Calculated results with some random noise added

{"formula": "beta-gallium(III) oxide", "sg": "#12", "case": "Ca_Ga–In_Ga center", "xc": "approximate HSE06 hybrid DFT", "association energy for Ca_Ga^0 + In_Ga^0 -> (Ca_Ga–In_Ga)^0 (positive = bound) [eV]": -0.1}
{"formula": "ferroelectric orthorhombic hafnia", "case": "F_O–Mg_Hf center", "xc": "approximate HSE06 hybrid DFT", "association energy for F_O^1+ + Mg_Hf^2- -> (F_O–Mg_Hf)^1- (positive = bound) [eV]": 0.86}
{"formula": "diamond cubic silicon", "sg": "#227", "case": "As_Si–Sb_Si center", "xc": "approximate HSE06 hybrid DFT", "association energy for As_Si^1+ + Sb_Si^1+ -> (As_Si–Sb_Si)^2+ (positive = bound) [eV]": -0.74}
{"formula": "ordered Hf0.5Zr0.5O2", "sg": "#7", "case": "N_O–Y_Hf center, an ordered alloy", "xc": "approximate HSE06 hybrid DFT", "association energy for EF = Ev + Eg/2 (positive = bound) [eV]": -0.23}
{"formula": "alpha-quartz silicon dioxide", "case": "F_O–Hf_Si center", "xc": "approximate HSE06 hybrid DFT", "remark": "the host may rearrange around F_O(0)", "association energy for neutral defects (positive = bound) [eV]": 0.48}